Note: every value here is a machine-learned estimate of the named method's result; none was calculated or measured. Some random noise has been added.

System: the interface between Ta(110) and Nb2O5(111) (B-type pentoxide structure) containing 1.1e15 S atoms per square centimetre (remark: not checked against measurements); functional: ML-r2SCAN; relaxed work of separation (cost per unit area of detaching the film, with the impurity on the more favourable face): about 0.2 J/m2.
The ML-r2SCAN+rVV10 value of the work of adhesion (energy per area to part the interface into relaxed surfaces, leaving the impurity where the energy is lower) for a film of CuAu(101) on SiC(10-10) (4H structure) with 4.8e14 atoms/cm² of P at the interface (remark: this method failed its lab check) is 1.6 J/m2.
With exchange and correlation described by ML-r2SCAN+rVV10, the separation energy per unit area (after relaxation, impurity kept on the side that minimizes the energy) for the Ta(110)-on-ZrO2(001) (tetragonal zirconia structure) interface carrying an amount of H equivalent to 0.60 ML (remark: this method failed a lab check: a work of adhesion's change between two substrates) is about 1.93 J/m².
For the total binding energy (fully separated minus clustered, neutral charge states throughout) of a complex of one vacancy and three S and one N on adjoining lattice sites in silicon, ML-HSE06 yields about 11.1 eV.
Method: ML-r2SCAN; property: interfacial segregation energy; structure: an interstitial vanadium atom at the interface that Si(110) forms with YPt2 (remark: an idealized interface); value: about -2.2 eV.
When the N3SiV cluster in germanium is treated with ML-HSE06, the total neutral-cluster binding energy is about 5.4 eV.
For a system consisting of the Sb_Ge substitutional defect at the Os/Ge(001) interface (remark: an idealized interface), the ML-r2SCAN bulk-to-interface transfer energy (dopant energy at the best interface site minus that in the semiconductor) is -0.7 eV.
